README: all listed values are machine-learned estimates of what the stated method would give and should not be cited as calculations or measurements. Some random noise has been added.

The ML-DFT-HSE06 result for the cluster binding energy (isolated neutral vacancy and dopants minus the neutral cluster) of the vacancy-dopant cluster Zn2SeV in diamond cubic silicon (Fd-3m) is 6.0 eV.
ML-DFT-HSE06 predicts the pairing energy for neutral defects (> 0 is attractive) for a complex of Mn incorporated on the Si sublattice and a N interstitial in zinc-blende SiGe (F4̄3m, ordered mixed crystal) to be 2.3 eV.
For interstitial ruthenium trapped by the In2V complex in diamond-cubic germanium (remark: all defects neutral), the ML-DFT-HSE06 interstitial trapping energy is 2.16 eV.
Result for the complex formed by a substitutional Sn atom and a substitutional Br atom (Sn_{Ge}–Br_{Ge}) in diamond-cubic germanium, ML-DFT-HSE06 level, binding energy Eb for neutral defects (positive = bound): 0.6 eV.
With the ML-DFT-HSE06 functional, the E<sub>b</sub> for neutral pair from neutral constituents (> 0 is attractive) for As on Ge's site next to interstitial Ag in diamond-cubic Ge (Fd-3m) works out to 0.45 eV.
The ML-DFT-HSE06 attachment energy (one extra neutral interstitial joining a neutral cluster, positive if bound) for the aluminum interstitial trapped by the vacancy-centred Be3V cluster in Si is about 3.5 eV.
The ML-DFT-HSE06 functional places the stepwise interstitial binding energy for diamond-cubic germanium containing interstitial titanium attached to a complex of one vacancy and three Sb on adjoining lattice sites (remark: all defects neutral) at 1.5 eV.
For vanadium at an interstitial site complexed with germanium-site cobalt in zinc-blende Si0.5Ge0.5 (ordered arrangement of the alloy atoms), we find the ML-DFT-HSE06 pairing energy (positive = bound) for neutral defects to be about 2.2 eV.
At the ML-DFT-HSE06 level, the pair binding energy (positive = bound) for neutral pair from neutral constituents for the Sc–Mn complex (Sc_{i}–Mn_{Ge}) in zincblende Si0.5Ge0.5 (F-43m, ordered alloy phase) is 2.7 eV.
